Properties predicted by machine learning for real and hypothetical materials (not simulated directly).

When Sc2CuSn6 (space group #65) is calculated with ML-r2SCAN, the resistivity–mean free path product along the worst axis is 35.2 ×10⁻¹⁶ Ω m². When Ni2RuSi (space group #123) is calculated with ML-r2SCAN, the resistivity–mean free path product along the worst axis is 14.0 ×10⁻¹⁶ Ω m². When Yb3Cu2Si9 (space group Immm) is calculated with ML-r2SCAN, the resistivity–mean free path product along the worst axis is 32.8 ×10⁻¹⁶ Ω m². When Y3Si15Sb18Te4 (space group C2/m) is calculated with ML-r2SCAN, the resistivity–mean free path product along the worst axis is 371 ×10⁻¹⁶ Ω m². When Sr5GeSn4 (space group #87) is calculated with ML-r2SCAN+rVV10, the resistivity–mean free path product along the worst axis is 79 ×10⁻¹⁶ Ω m². When CaAgAl3 (space group #63) is calculated with ML-r2SCAN, the resistivity–mean free path product along the worst axis is 18.4 ×10⁻¹⁶ Ω m². When Ca2AgZn (space group #11) is calculated with ML-r2SCAN, the resistivity–mean free path product along the worst axis is 20.9 ×10⁻¹⁶ Ω m². We ran ML-r2SCAN on Zr4NaNiP2 (space group Pm) and found that its resistivity–mean free path product along the worst axis is 63 ×10⁻¹⁶ Ω m². When Cu6Ir7Au (space group Cmce) is calculated with ML-r2SCAN, the resistivity–mean free path product along the worst axis is 21.1 ×10⁻¹⁶ Ω m². We ran ML-r2SCAN on Zr3Mn5As5Au2 (space group Pmmm) and found that its resistivity–mean free path product along the worst axis is 61 ×10⁻¹⁶ Ω m². When Sr2TaMg (space group P4mm) is calculated with ML-r2SCAN, the resistivity–mean free path product along the worst axis is 77 ×10⁻¹⁶ Ω m². We ran ML-r2SCAN on Ti4InSb7 (space group Pm) and found that its resistivity–mean free path product along the worst axis is 125 ×10⁻¹⁶ Ω m². We ran ML-r2SCAN on AgMgGa6 (space group Pmm2) and found that its resistivity–mean free path product along the worst axis is 15.2 ×10⁻¹⁶ Ω m². We ran ML-r2SCAN on Co2ZnN (space group R-3m) and found that its resistivity–mean free path product along the worst axis is 39.4 ×10⁻¹⁶ Ω m². When FeIr2Pd (space group P2/m) is calculated with ML-r2SCAN, the resistivity–mean free path product along the worst axis is 16.7 ×10⁻¹⁶ Ω m². When Ca6Rh5 (space group #71) is calculated with ML-r2SCAN, the resistivity–mean free path product along the worst axis is 25.5 ×10⁻¹⁶ Ω m². When Ba6Ca2Mg13Cu3 (space group P4/mmm) is calculated with ML-r2SCAN, the resistivity–mean free path product along the worst axis is 43.1 ×10⁻¹⁶ Ω m². We ran ML-r2SCAN on FrCo5Se8 (space group #12) and found that its resistivity–mean free path product along the worst axis is 340 ×10⁻¹⁶ Ω m². We ran ML-r2SCAN on Sr2IrZn6 (space group #164) and found that its resistivity–mean free path product along the worst axis is 18.8 ×10⁻¹⁶ Ω m². We ran ML-r2SCAN on TiMnCoGa (space group #47) and found that its resistivity–mean free path product along the worst axis is 32.0 ×10⁻¹⁶ Ω m². We ran ML-r2SCAN on Fe12IrPd3 (space group #123) and found that its resistivity–mean free path product along the worst axis is 13.3 ×10⁻¹⁶ Ω m². We ran ML-r2SCAN on TaBiP (space group #129) and found that its resistivity–mean free path product along the worst axis is 58 ×10⁻¹⁶ Ω m². We ran ML-r2SCAN+rVV10 on Ba2Mg (space group #139) and found that its resistivity–mean free path product along the worst axis is 38.2 ×10⁻¹⁶ Ω m². When Ta2AuC (space group #166) is calculated with ML-r2SCAN, the resistivity–mean free path product along the worst axis is 14.8 ×10⁻¹⁶ Ω m².